CaAl4 in I4/mmm, No. 139 | ML-r²SCAN+rVV10 | E_form -0.2 eV/atom
ruthenium containing dissolved sodium at 750 kelvin | ML-r2SCAN | ΔG_seg (bulk → GB) -0.9 eV
DyBi3O6 in R-3 | ML-HSE06 (remark: 4f levels left out) | estimated energy band gap 3.5 eV
Sr2LuRhO6 in P21/c, (100) surface | ML-r²SCAN+rVV10 | work function 5.0 eV
amorphous As32Ge20Te48 | ML-r²SCAN+rVV10 (remark: a learned potential made the glass) | E 22 GPa
aluminum containing dissolved zirconium at 500 kelvin | ML-r2SCAN | ΔG_seg (bulk → GB) -0.5 eV
MoP(10-11) grown on rhombohedral LaAlO3(0001) | ML-r²SCAN+rVV10 (remark: this method failed a lab check) | W_sep 1.2 J/m^2
film of TaSi2(0001) on AlGaN2(100) [wurtzite (11-20)] | ML-r²SCAN+rVV10 with HSE06 band edges (remark: this method failed a lab check) | electron injection barrier 1.6 eV